| Crystal | Functional | Remark | Result |
|---|---|---|---|
| melt-quenched amorphous Se-Te (20 at.% Te, balance Se) | ML-HSE | a learned potential made the glass | estimated E_gap (excl. tail states) 1.7 eV |
| melt-quenched amorphous Al0.57Si0.24Sc0.19O1.62 | ML-r²SCAN | a learned potential made the glass | estimated energy gap including band tails 4.3 eV |
| amorphous Sb19As17S50Se14 | ML-HSE | a learned potential made the glass | estimated E_gap (excl. tail states) 2.2 eV |
| melt-quenched amorphous magnesium gallium scandium oxynitride (Mg0.53Ga0.41Sc0.06O0.617N0.412) | ML-r²SCAN | a learned potential made the glass | estimated energy gap including band tails 2.3 eV |
| melt-quenched amorphous lanthanum germanium oxynitride (La0.62Ge0.38O1.147N0.362) | ML-HSE | a learned potential made the glass | estimated energy gap including band tails 3.9 eV |
| amorphous Al66Si27Y7 oxide | ML-r²SCAN | a learned potential made the glass | estimated energy gap including band tails 4.4 eV |
| melt-quenched amorphous As0.46Te0.31Ge0.23 | ML-r2SCAN+D3 | a learned potential made the glass | estimated E_gap (excl. tail states) 1.1 eV |
| melt-quenched amorphous lanthanum silicon aluminum oxynitride (La0.41Si0.38Al0.21O1.495N0.13) | ML-HSE | a learned potential made the glass | estimated energy gap including band tails 4.9 eV |
| amorphous Ti50Si32Al18 oxide | ML-r²SCAN | a learned potential made the glass | estimated energy gap including band tails 3.0 eV |
| amorphous Ta44Si38La18 oxynitride with 34% N | ML-r²SCAN | a learned potential made the glass | estimated energy gap including band tails 2.7 eV |
| melt-quenched amorphous Al0.57Sc0.43Ox | ML-HSE | a learned potential made the glass | estimated energy gap including band tails 5.3 eV |
| amorphous Ge27Si11Se41Te21 | ML-r2SCAN+D3 | a learned potential made the glass | estimated E_gap (excl. tail states) 1.4 eV |